# ML estimates (not first-principles results)

Calculations on amorphous W77Al23 at 2.300 g/cm³ with ML-r2SCAN+rVV10 (remark: a learned potential made the glass) yield a Young's modulus of elasticity of 234 GPa.
Calculations on amorphous Co67Ni25Ti8 with ML-r2SCAN (remark: a learned potential made the glass; the modulus is about 15% above a fully relaxed glass's) yield a Young's modulus of elasticity of 151 GPa.